Estimated by a model fitted to DFT

Task: estimate the ML-predicted r2SCAN+rVV10 result for a Pd (111)/rhombohedral Ga2O3 (0001) junction (remark: this method failed a lab check: work of separation).
Answer: ideal work of separation (W_sep) 1.76 J/m^2

Task: estimate the ML-predicted r2SCAN+rVV10 result for R-3m Ca2AsI(0001) on I4/mmm Cs2HgO2(001).
Answer: ideal work of separation (W_sep) 0.16 J/m^2

Q: What does ML-predicted r2SCAN+rVV10 give for an Ag (100)/Na2PtO2 (010) junction (remark: this method failed a lab check: work of separation)?
A: The ideal work of separation (W_sep) is 1.12 J/m^2.

Task: estimate the ML-predicted r2SCAN+rVV10 result for a Ni3Se2 (01-12)/Sr2NI (10-14) junction (remark: this method failed a lab check: work of separation).
Answer: ideal work of separation (W_sep) 0.42 J/m^2

Task: estimate the ML-predicted r2SCAN+rVV10 result for a LaH2 (111)/Cu (100) junction.
Answer: ideal work of separation (W_sep) 1.96 J/m^2

Q: What does ML-predicted r2SCAN+rVV10 give for a Pd2Si (11-21)/LaZn5 (0001) junction?
A: The ideal work of separation (W_sep) is 2.77 J/m^2.

Task: estimate the ML-predicted r2SCAN+rVV10 result for a ferroelectric orthorhombic ZrO2 (210)/K2S (110) junction.
Answer: ideal work of separation (W_sep) 1.12 J/m^2

Task: estimate the ML-predicted r2SCAN+rVV10 result for R-3m Y2C(0001) on I4/m CsAgO(110) (remark: this method failed a lab check: work of separation).
Answer: ideal work of separation (W_sep) 2.62 J/m^2

Task: estimate the ML-predicted r2SCAN+rVV10 result for a TbMg (110)/Hf2Si (101) junction.
Answer: ideal work of separation (W_sep) 2.2 J/m^2

Task: estimate the ML-predicted r2SCAN+rVV10 result for a VP (10-10)/tetragonal BaTiO3 (100) junction (remark: this method failed a lab check: work of separation).
Answer: ideal work of separation (W_sep) 1.17 J/m^2

Q: What does ML-predicted r2SCAN+rVV10 give for a Mg (10-10)/Ni3C (01-12) junction?
A: The ideal work of separation (W_sep) is 3.14 J/m^2.

Task: estimate the ML-predicted r2SCAN+rVV10 result for Cmcm ZrSi2(021) on Pm-3m HfRu(110).
Answer: ideal work of separation (W_sep) 3.64 J/m^2